According to ML-r²SCAN, tetragonal Al5 Ca1 Sc4 (space group P4/mmm) has an imaginary part of the interband dielectric function at 1.5 eV of 31.1. According to ML-r²SCAN, rhombohedral Hf2 N4 Na1 Ta1 (space group R3̄m) has an imaginary part of the interband dielectric function at 1.5 eV of 6.3. According to ML-r²SCAN, orthorhombic Al4 P1 S3 (space group Cmmm) has an imaginary part of the interband dielectric function at 1.5 eV of 3.00. At the ML-r²SCAN level, Ba2Sc5Al5 (space group Pmmm) shows an imaginary part of the interband dielectric function at 1.5 eV of 23.5. According to ML-r²SCAN, monoclinic In1 Pt1 Sn3 (space group P2/m) has an imaginary part of the interband dielectric function at 1.5 eV of 42.3. At the ML-r²SCAN level, hexagonal B6 Hf1 Ta2 (space group P6/mmm) shows an imaginary part of the interband dielectric function at 1.5 eV of 15.9. According to ML-r²SCAN+rVV10, Ta3Sb4 (space group C2/m) has an imaginary part of the interband dielectric function at 1.5 eV of 19.2. According to ML-r²SCAN, tetragonal Ca3 Rh4 Sb2 (space group I4₁md) has an imaginary part of the interband dielectric function at 1.5 eV of 20.7. According to ML-r²SCAN, monoclinic Ba2 O1 Pt6 Zn1 (space group C2/m) has an imaginary part of the interband dielectric function at 1.5 eV of 21.8. According to ML-r²SCAN+rVV10, monoclinic La4 Mg1 Te2 Zr1 (space group P2/m) has an imaginary part of the interband dielectric function at 1.5 eV of 17.6. According to ML-r²SCAN, orthorhombic In3 Mn2 Zn2 (space group Cmmm) has an imaginary part of the interband dielectric function at 1.5 eV of 35.0. According to ML-r²SCAN, tetragonal Au1 N1 Nb1 Ti2 (space group P4/mmm) has an imaginary part of the interband dielectric function at 1.5 eV of 28.0. At the ML-r²SCAN level, orthorhombic Ag1 Ca1 Zn6 (space group Ima2) shows an imaginary part of the interband dielectric function at 1.5 eV of 28.6. At the ML-r²SCAN level, hexagonal In2 Rh1 Sn1 (space group P6₃/mmc) shows an imaginary part of the interband dielectric function at 1.5 eV of 34.2. According to ML-r²SCAN, trigonal Ge1 Rh1 Y1 Zr1 (space group P3m1) has an imaginary part of the interband dielectric function at 1.5 eV of 20.0. According to ML-r²SCAN, orthorhombic C4 Mo1 Ti3 (space group Cmmm) has an imaginary part of the interband dielectric function at 1.5 eV of 12.3. According to ML-r²SCAN, orthorhombic Ag1 Lu1 Se1 (space group Pnma) has an imaginary part of the interband dielectric function at 1.5 eV of 13.1. According to ML-r²SCAN, orthorhombic In1 Ir1 Zn1 (space group Imma) has an imaginary part of the interband dielectric function at 1.5 eV of 10.6. According to ML-r²SCAN, tetragonal Hf1 Ir1 Ru2 (space group P4/mmm) has an imaginary part of the interband dielectric function at 1.5 eV of 32.0. According to ML-r²SCAN, tetragonal B1 Nb4 Rh1 (space group P4/mcc) has an imaginary part of the interband dielectric function at 1.5 eV of 41.2. According to ML-r²SCAN, orthorhombic Al11 Pt1 Y1 (space group Aea2) has an imaginary part of the interband dielectric function at 1.5 eV of 48.4. At the ML-r²SCAN level, hexagonal Np1 Sb3 Zn3 (space group P6₃/mmc) shows an imaginary part of the interband dielectric function at 1.5 eV of 10.8. According to ML-r²SCAN, orthorhombic Cu5 Si3 Y2 (space group Ibam) has an imaginary part of the interband dielectric function at 1.5 eV of 15.6. At the ML-r²SCAN level, orthorhombic Cu2 Ni3 Pd2 (space group Cmmm) shows an imaginary part of the interband dielectric function at 1.5 eV of 27.2. According to ML-r²SCAN, tetragonal Ga3 Ir1 Ru2 (space group P4/mmm) has an imaginary part of the interband dielectric function at 1.5 eV of 5.14. At the ML-r²SCAN+rVV10 level, Ba4Sn8Te20Au3 (space group R-3m) shows an imaginary part of the interband dielectric function at 1.5 eV of 6.5. At the ML-r²SCAN level, orthorhombic Co4 Cu5 (space group Immm) shows an imaginary part of the interband dielectric function at 1.5 eV of 19.9. At the ML-r²SCAN level, Mg3PtIn3Sn2 (space group P-62m) shows an imaginary part of the interband dielectric function at 1.5 eV of 48.5. According to ML-r²SCAN, SrZn6Bi6Pd10Pt4 (space group P-6m2) has an imaginary part of the interband dielectric function at 1.5 eV of 23.9. At the ML-r²SCAN level, cubic Au1 Cu1 Ga1 Mg1 (space group P2₁3) shows an imaginary part of the interband dielectric function at 1.5 eV of 34.5. According to ML-r²SCAN, rhombohedral Mo12 Ta1 W3 Y6 Zr2 (space group R3̄m) has an imaginary part of the interband dielectric function at 1.5 eV of 34.9. According to ML-r²SCAN, tetragonal La2 Ni12 P6 Sc1 (space group P4/mmm) has an imaginary part of the interband dielectric function at 1.5 eV of 19.7.